Q: What does ML-r²SCAN+rVV10 with HSE06 band edges give for P3121 Te(10-10) on P-3m1 Tm2O2S(0001) (remark: 4f levels left out)?
A: The conduction band step from Tm2O2S to Te is -2.56 eV.